{"formula": "Ba₂CaZr₂TiN₆", "sg": "P2₁/c", "case": "Nb_Zr", "xc": "ML-r²SCAN with HSE06 band edges", "remark": "further charges may be stable", "transition level above valence band (+1/0) [eV]": 2.0}
{"formula": "Rb₂Te₃", "sg": "Pnma", "case": "O_Te", "xc": "ML-r²SCAN+rVV10 with HSE06 band edges", "remark": "further charges may be stable", "transition level above valence band (+1/0) [eV]": 0.3}
{"formula": "diamond (carbon)", "case": "Liᵢ", "xc": "ML-r²SCAN with HSE06 band edges", "remark": "further charges may be stable", "transition level above valence band (+1/0) [eV]": 4.8}
{"formula": "Be4P2Te", "sg": "P3m1", "case": "Be vacancy", "xc": "ML-r²SCAN+rVV10 with HSE06 band edges", "remark": "further charges may be stable", "transition level above valence band (+1/0) [eV]": 0.0}
{"formula": "Li4Ca2MgSi2As6", "sg": "C2/m", "case": "As vacancy", "xc": "ML-HSE06 hybrid DFT", "remark": "further charges may be stable", "transition level above valence band (+1/0) [eV]": 1.2}
{"formula": "monoclinic zinc tungsten oxide", "case": "S_O", "xc": "ML-HSE06 hybrid DFT", "remark": "further charges may be stable", "transition level above valence band (+1/0) [eV]": 1.6}
{"formula": "Y₂TiO₅", "sg": "Pnma", "case": "vanadium at the Ti position", "xc": "ML-DD-RSH-CAM", "remark": "further charges may be stable", "transition level above valence band (+1/0) [eV]": 2.9}
{"formula": "Sr4CaO5", "sg": "I4/m", "case": "N on O's site", "xc": "ML-r²SCAN with HSE06 band edges", "remark": "further charges may be stable", "transition level above valence band (+1/0) [eV]": 1.2}
{"formula": "Hf₂N₂Se", "sg": "P3̄m1", "case": "V_N", "xc": "ML-r²SCAN with HSE06 band edges", "remark": "further charges may be stable", "transition level above valence band (+1/0) [eV]": 1.4}
{"formula": "gallium monoarsenide", "sg": "F4̄3m", "case": "La_As", "xc": "ML-r²SCAN with HSE06 band edges", "remark": "further charges may be stable", "transition level above valence band (+1/0) [eV]": 0.4}
{"formula": "magnesium telluride", "sg": "F4̄3m", "case": "F_Te", "xc": "ML-r²SCAN+rVV10 with HSE06 band edges", "remark": "further charges may be stable", "transition level above valence band (+1/0) [eV]": 2.3}
{"formula": "Rb₄ThCr₄O₁₆", "sg": "C2/c", "case": "V_O", "xc": "ML-DD-RSH-CAM", "remark": "further charges may be stable", "transition level above valence band (+1/0) [eV]": 5.3}
{"formula": "AgBi2Se3Cl", "sg": "P21/m", "case": "dysprosium incorporated on the silver sublattice", "xc": "ML-r²SCAN+rVV10 with HSE06 band edges", "remark": "further charges may be stable; 4f levels left out", "transition level above valence band (+1/0) [eV]": 1.1}
{"formula": "PtO2N2", "sg": "R-3m", "case": "Cl on O's site", "xc": "ML-r²SCAN+rVV10 with HSE06 band edges", "remark": "further charges may be stable", "transition level above valence band (+1/0) [eV]": 1.7}
{"formula": "Cu2CdSiS4", "sg": "Pnma", "case": "Ca on Cd's site", "xc": "ML-HSE06 hybrid DFT", "remark": "further charges may be stable", "transition level above valence band (+1/0) [eV]": 0.0}
{"formula": "BaMg₂Bi₂", "sg": "P3̄m1", "case": "Sb_Bi", "xc": "ML-r²SCAN+rVV10 with HSE06 band edges", "remark": "further charges may be stable", "transition level above valence band (+1/0) [eV]": 0.0}
{"formula": "AgBi₃O₂(VO₄)₂", "sg": "P1", "case": "F_O", "xc": "ML-r²SCAN with HSE06 band edges", "remark": "further charges may be stable", "transition level above valence band (+1/0) [eV]": 2.2}
{"formula": "Sc₂GaO₄", "sg": "C2/c", "case": "V_O", "xc": "ML-DD-RSH-CAM", "remark": "further charges may be stable", "transition level above valence band (+1/0) [eV]": 2.4}
{"formula": "Zn₂GeCN₄", "sg": "I4̄", "case": "V_C", "xc": "ML-HSE06 hybrid DFT", "remark": "further charges may be stable", "transition level above valence band (+1/0) [eV]": 1.6}
{"formula": "Ca₃MgTe₄", "sg": "Pm3̄m", "case": "Re_Mg", "xc": "ML-r²SCAN+rVV10 with HSE06 band edges", "remark": "further charges may be stable", "transition level above valence band (+1/0) [eV]": 0.5}
{"formula": "Ca2MgAs2", "sg": "Cmc21", "case": "La on Ca's site", "xc": "ML-HSE06 hybrid DFT", "remark": "further charges may be stable", "transition level above valence band (+1/0) [eV]": 1.9}
{"formula": "V4SiO8", "sg": "C2/m", "case": "interstitial Si", "xc": "ML-r²SCAN with HSE06 band edges", "remark": "further charges may be stable", "transition level above valence band (+1/0) [eV]": 1.9}
{"formula": "Ca₃SiO", "sg": "Imma", "case": "Hᵢ", "xc": "ML-HSE06 hybrid DFT", "remark": "further charges may be stable", "transition level above valence band (+1/0) [eV]": 0.5}
{"formula": "Bi7Np3O18", "sg": "P1", "case": "Cr on Np's site", "xc": "ML-HSE06 hybrid DFT", "remark": "further charges may be stable", "transition level above valence band (+1/0) [eV]": 0.6}
{"formula": "ScGaS₃", "sg": "Cmc2₁", "case": "Sᵢ", "xc": "ML-r²SCAN+rVV10 with HSE06 band edges", "remark": "further charges may be stable", "transition level above valence band (+1/0) [eV]": 0.6}
{"formula": "ScAsO4", "sg": "I41/amd", "case": "Zn on As's site", "xc": "ML-HSE06 hybrid DFT", "remark": "further charges may be stable", "transition level above valence band (+1/0) [eV]": 1.5}
{"formula": "MgZn₂N₂", "sg": "P3̄m1", "case": "Ni_Mg", "xc": "ML-r²SCAN with HSE06 band edges", "remark": "further charges may be stable", "transition level above valence band (+1/0) [eV]": 0.4}
{"formula": "Na7Cd5Si2B3Se17", "sg": "Pm", "case": "interstitial Na", "xc": "ML-HSE06 hybrid DFT", "remark": "further charges may be stable", "transition level above valence band (+1/0) [eV]": 2.5}
{"formula": "Al₄TiO₈", "sg": "C2/m", "case": "Cr_Al", "xc": "ML-HSE06 hybrid DFT", "remark": "further charges may be stable", "transition level above valence band (+1/0) [eV]": 1.5}
{"formula": "Mg₂BiSiS₄", "sg": "I4̄", "case": "V_Si", "xc": "ML-HSE06 hybrid DFT", "remark": "further charges may be stable", "transition level above valence band (+1/0) [eV]": 0.4}
{"formula": "Cu₂In₂Se₃S", "sg": "C2", "case": "Mg_Cu", "xc": "ML-HSE06 hybrid DFT", "remark": "further charges may be stable", "transition level above valence band (+1/0) [eV]": 0.9}
{"formula": "InCrS₂", "sg": "Cm", "case": "Ni_In", "xc": "ML-DD-RSH-CAM", "remark": "further charges may be stable", "transition level above valence band (+1/0) [eV]": 0.4}